Calculated results with some random noise added

Formula  Symmetry  Case  Theory  Remark  Result
zinc-blende GaAs  F-43m  Sn at a Ga site beside a Si_As substitution  approximate HSE06  -  E_B (neutral) 2.11 eV
rock-salt MgO  -  sodium replacing a magnesium atom paired with a V_Mg vacancy  approximate HSE06  -  ε(0/-1) − E_V 0.5 eV
monoclinic ZrO2  -  Cl on the O sublattice as a nearest neighbour of Ta at a site normally held by Zr  approximate HSE06  -  position of the +4/+2 level above the VBM 1.09 eV
hexagonal GaN  -  Li-on-Ga substitution in the first coordination shell of Zn at a site normally held by Ga  approximate HSE06  -  binding energy for Li_Ga(0) + Zn_Ga(-1) → Li_Ga–Zn_Ga(-1) -0.09 eV
MoS2  P63/mmc  Ti interstitial carrying total charge +2, bulk 2H, unpaired electrons: 2  approximate r2SCAN  r2SCAN's barrier changed by -0.16 eV from the smaller supercell to the larger, so it may not be converged in the cell's size  migration barrier (within the (0 0 1) plane) 0.84 eV
β-SiC  -  nearest-neighbor pair of substitutional C on the Si sublattice and C at a Si site  approximate HSE06  -  equilibrium binding energy at the valence band's top 0.8 eV
α-Al2O3  -  Mg on Al's site next to interstitial Cu  approximate HSE06  Mg_Al–Cu_i can rearrange into a lower defect  binding energy (positive if they attract) (Mg_Al(-1) + Cu_i(+1) → Mg_Al–Cu_i(0)) 0.02 eV
GaP  F-43m  Ti migration by the interstitial mechanism, zinc-blende, charge +1, unpaired electrons: 3  approximate r2SCAN  -  energy barrier for diffusion (excluding formation) (in all three dimensions) 1.69 eV
Hf0.5Zr0.5O2 in hafnia's polar orthorhombic form, with Hf and Zr in alternate (001) planes  -  Ta at a site normally held by Hf as a nearest neighbour of C on the O sublattice  approximate HSE06  the host may rearrange around C_O–Ta_Hf(+7); C_O–Ta_Hf(+7) may not be converged; the host may rearrange around C_O(+6); C_O(+6) may not be converged  pair binding energy at total charge +7 -0.48 eV
monoclinic HfO2  -  In_Hf substitution next to Mg substituting for Hf  approximate HSE06  the host may rearrange around In_Hf–Mg_Hf(0)  E(0/-1) − E_VBM 0.98 eV
diamond cubic Si  Fd-3m  S on Si's site next to interstitial O  approximate HSE06  -  binding energy (positive if they attract) (S_Si(+1) + O_i(0) → S_Si–O_i(+1)) 0.36 eV
bixbyite yttrium oxide  Ia3̄  interstitial vanadium diffusion, q = +2, unpaired electrons: 3  approximate DFT-r2SCAN  -  migration barrier (in all three dimensions) 2.3 eV
AlN  -  interstitial As carrying total charge -1, wurtzite  approximate HSE06  -  migration barrier (in all three dimensions) 1.96 eV
Ga2O3  -  Y_Ga–V_Ga pair in the -3 charge state, β-phase  approximate r2SCAN  r2SCAN's barrier changed by +0.34 eV from the smaller supercell to the larger, so it may not be converged in the cell's size; In r2SCAN a form with the empty site further from the guest, or the host further rearranged, lies up to 0.2 eV below the lowest compact form  hopping barrier for long-range diffusion (along [0 1 0]) 2.09 eV
beta-Si3N4  P63/m  Mg_Si-O_i complex  approximate HSE06  Mg_Si–O_i can rearrange into a lower defect  -1/-2 level, VBM-referenced 2.06 eV
wurtzite ZnO  P63mc  nearest-neighbour pair of the In_Zn substitutional defect and substitutional S on the O site  approximate HSE06  -  fixed-charge binding energy for In_Zn(+1) + S_O(0) → In_Zn–S_O(+1) 0.36 eV